Approximate values: calculated results with some random noise added.

In the case of Al on B's site next to a vacancy of B in h-BN (P63/mmc) (remark: Al_B–v_B(-2) has rearranged away from the named sites), the (-/2-) double acceptor level above the valence band from approximate HSE06 is 2.7 eV.
For R-3m RbPrSe2(10-14) on R-3m B6As(10-11) (remark: 4f levels left out), the approximate r2SCAN+rVV10 with HSE06 band edges valence band lineup (RbPrSe₂ measured from B₆As) is about 0.04 eV.
Approximate PBE0 predicts the pair binding energy (Y_Al[0] + Nᵢ[2+] ⇌ (Y_Al–Nᵢ)[2+], energy released on pairing) for Y on Al's site next to interstitial N in wurtzite AlN (P63mc) to be 0.2 eV.
Going by approximate HSE06, the pair binding energy (neutral pair from neutral constituents, energy released on pairing) for the hydrogen–hydrogen complex (Hᵢ–Hᵢ) in 3C-SiC should be 2.67 eV.
The approximate r2SCAN+rVV10 with HSE06 band edges prediction for the conduction band lineup (GeSe measured from SnSb₂Te₄) of monolayer GeSe stacked on monolayer SnSb₂Te₄ is 1.28 eV.
According to approximate r2SCAN, the ΔE_m for migration in the (0 0 1) plane for interstitial sodium diffusion in hexagonal La₂O₃ (q = +1) equals about 1.1 eV.
We report the approximate HSE06 pair binding energy (neutral pair from neutral constituents, energy released on pairing) for the hafnium–silicon complex (Hf_In–Si_In) in bixbyite In₂O₃ as 0.3 eV.
Note that the approximate r2SCAN site energy w.r.t. the main interface site (substituting for Si, 1st Si₀.₅Ge₀.₅ atomic layer) for Tl in place of Ge or Si at the interface of Si0.5Ge0.5 on Si(111) (1.95×10¹⁴ per cm²) (remark: the alloy is an ordered stand-in) is about -0.05 eV.
We consider the germanium–silicon complex (Ge_Si–Si_N) in β-Si₃N₄ (remark: Ge_Si–Si_N(+1) can rearrange into a lower defect; the host may rearrange around Ge_Si–Si_N(+1); Ge_Si–Si_N can rearrange into a lower defect), for which the approximate HSE06 pair binding energy (Ge_Si[0] + Si_N[+] ⇌ (Ge_Si–Si_N)[+], energy released on pairing) is 0.71 eV.
Estimated Φ_Bn shift for Ga_Si at the a-Ti₀.₃₃Si₀.₆₇/Si contact (sample 2, plane 1, site 3, neighbours: 2 Ti, 4 Si) (approximate r2SCAN (VASP, relaxed, force limit: 0.01)): -0.1 eV.
Here the pair binding energy (neutral pair from neutral constituents, energy released on pairing) for the phosphorus–vacancy complex (P_Si–V_N) in beta-Si₃N₄ (remark: P_Si–v_N can rearrange into a lower defect) is given by approximate HSE06 as 4.2 eV.
The value we adopt for the approximate r2SCAN lowest site segregation energy ΔE_seg of Cu alloyed with Zn (T = 650 K) is about -0.15 eV.
